Machine-learning estimates for real and hypothetical materials.

Compound, Symmetry, System, Method, Remark, Result
Mg10Al3GeP3N8, P1, -, ML-DFT (r2SCAN), -, compression modulus 113 GPa
Fe(110) on BeO(10−10) (wurtzite structure), -, -, ML-r2SCAN+rVV10 with HSE06 band edges, -, Ec − EF at the interface 5.09 eV
cubic intermetallic Mo3Ga (100), No. 223, -, ML-DFT (r2SCAN), -, work function Φ 4.31 eV
Sr2AuAl6Ge4, R-3m, -, ML-DFT (r2SCAN), -, ωp 3.24 eV
hexagonal Fe3GaGe2 (iron gallium germanide), No. 191, (21-30) surface, ML-DFT (r2SCAN), -, surface formation energy 1.70 J/m²
bilayer of HfTiSe4, -, -, ML-r2SCAN+rVV10, this method failed a lab check, work of separation 0.306 J/m²
triclinic ordered Mg2InSi1.25Ge0.75N5 (101), No. 2, -, ML-r2SCAN+rVV10, -, ionisation energy 4.69 eV
orthorhombic Fr2NaAlP2 (francium sodium aluminum phosphide), No. 72, "(101) surface, from the bulk band edges", ML-r2SCAN+rVV10, -, ionisation energy 3.00 eV